Approximate values: calculated results with some random noise added.

For the (0 1 0) in-plane migration barrier (upper bound) of gallium interstitial migration in ordered ferroelectric Hf$_{0.5}$Zr$_{0.5}$O$_2$ (q = +3), approximate r²SCAN yields 2.21 eV.
For the E$_{rel}$ (As site, GaAs interior, main interface site = 0) for tellurium substituted for arsenic at the interface of In$_{0.25}$Ga$_{0.75}$As grown on GaAs(001) (1.56×10¹⁴ atoms/cm²), the approximate r²SCAN value is about 0.06 eV.
In the case of a Ca$_4$P$_2$O(101)/RuAl$_2$(001) stack, the interfacial work of separation from approximate r²SCAN+rVV10 is 1.7 J m-2.
The approximate HSE result for the donor ionization energy (+/0) of the Zn$_{\mathrm{Si}}$-H$_{\mathrm{i}}$ associate in c-Si (remark: at or just beyond a band edge in HSE06) is 0.7 eV.
Next is Si on Al's site next to a vacancy of O in alpha-Al2O3 (R-3c) (remark: Si_Al–v_O can rearrange into a lower defect), where approximate HSE puts the (-/2-) double acceptor level below the conduction band at 1.78 eV.
With approximate LDA (VASP, on a learned potential's structure, grain ang: 16, mesh ang: 48, relaxed ang: 10), the mean segregation energy ΔE$_{seg}$ per point defect for a Σ11(113) grain boundary in Ir with Si in hole 1 and H for its tight atom is -0.41 eV.
The complex binding energy (Cu$_{\mathrm{Zn}}$[0] + Sn$_{\mathrm{Zn}}$[+] -> (Cu$_{\mathrm{Zn}}$-Sn$_{\mathrm{Zn}}$)[+], positive = bound) obtained with approximate HSE for Cu on Zn's site next to Sn on Zn's site in wurtzite ZnO (P63mc) is 0.50 eV.
The approximate HSE result for the complex binding energy (neutral defects, positive = bound) of Mg on Hf's site next to Ti on Hf's site in HfO2 (Pca21) (remark: the host may rearrange around Mg_Hf–Ti_Hf(0); the host may rearrange around Mg_Hf(0)) is about 0.89 eV.
Turning to the V$_{\mathrm{O}}$-V$_{\mathrm{Zr}}$ associate in ordered Hf$_{0.5}$Zr$_{0.5}$O$_2$ (Pc, ordered alloy phase) (remark: v_O–v_Zr(-6) may not be converged), the approximate r²SCAN (4-/6-) transition level above the valence band amounts to about 4.3 eV.
What does approximate HSE give for the donor ionization energy (+/0) of the In$_{\mathrm{Ga}}$-V$_{\mathrm{Ga}}$ associate in β-Ga$_2$O$_3$ (remark: In_Ga–v_Ga(+1) can rearrange into a lower defect; In_Ga–v_Ga can rearrange into a lower defect; the host may rearrange around In_Ga–v_Ga(+1))? about 3.06 eV.
Going by approximate r²SCAN, the complex binding energy (V$_{\mathrm{O}}$[0] + V$_{\mathrm{O}}$[+] -> (V$_{\mathrm{O}}$-V$_{\mathrm{O}}$)[+], positive = bound) for the V$_{\mathrm{O}}$-V$_{\mathrm{O}}$ associate in zircon-type HfSiO$_4$ should be 1.17 eV.
Note that the approximate r²SCAN minimum energy found with respect to the nearest pair for charge +3 and defect–defect distance 4.57 Å for the F$_{\mathrm{O}}$-Si$_{\mathrm{Zn}}$ associate in wurtzite ZnO is about -0.82 eV.
In the case of a ZrSSe/MoSeS van der Waals heterostructure (remark: this method failed a lab check: barrier for holes), the valence band offset of the bottom layer with respect to the top layer from approximate r²SCAN+rVV10 with HSE06 band edges is -0.3 eV.
